Estimated by a model fitted to DFT

InGaAs2 [P-4m2], Hf migration by the interstitial mechanism, ordered zinc-blende, charge +4 | estimated r2SCAN | rate-limiting migration barrier: 1.68 eV
bixbyite In2O3 [Ia-3], Li on In's site next to interstitial O | surrogate HSE06 (remark: shallow levels aren't counted) | location of ε(-1/-2) above the valence band edge: 2.13 eV
wurtzite ZnO, Li interstitial and C occupying one O site on neighbouring sites | surrogate HSE06 | complex binding energy, C_O(+4) + Li_i(+1) → C_O–Li_i(+5): -1.24 eV
4H-SiC, Au in place of one Si atom paired with Mg on the Si site | ML-HSE06 (remark: shallow levels aren't counted) | ε(0/-1) measured down from the conduction band edge: 2.43 eV
monoclinic HfO2, complex of the Cr_i defect and the W_Hf substitutional defect at nearest-neighbour separation | ML-estimated HSE06 | association energy for W_Hf(+2) + Cr_i(+2) → W_Hf–Cr_i(+4): -0.55 eV
Al2O3 [R-3c], Sn atom at an interstitial site, q = +2, corundum | surrogate r2SCAN | migration energy: 2.58 eV
crystalline InGaZnO4, with Ga and Zn ordered in rows, nearest-neighbour configuration of substitutional P on the Ga site and Si at a site normally held by O | ML-predicted HSE06 | binding energy (positive if they attract) (P_Ga(+2) + Si_O(+6) → P_Ga–Si_O(+8)): -1.99 eV
wurtzite AlN, Mo(i), q = 0 | surrogate r2SCAN | long-range migration barrier: 2.19 eV
anatase (TiO2), nearest-neighbor pair of an extra, interstitial N atom and an Ag_Ti substitution | ML-predicted HSE06 | binding energy (attraction positive) for Ag_Ti(-1) + N_i(+5) → Ag_Ti–N_i(+4): 1.15 eV
β-Si3N4 [P63/m], P_Si-Cr_i complex | surrogate HSE06 | binding energy of the complex formed via P_Si(+1) + Cr_i(0) → P_Si–Cr_i(+1): 0.9 eV
zinc-blende GaP, Sr_Ga-Zr_Ga pair | surrogate HSE06 | binding energy of the neutral pair: 2.09 eV
SiGe, ordered as zinc blende (the real alloy is random), first-neighbour pair formed by the Ge vacancy and the Be_i defect | ML-estimated HSE06 (remark: shallow levels aren't counted) | -1/-2 level relative to the VBM: 0.91 eV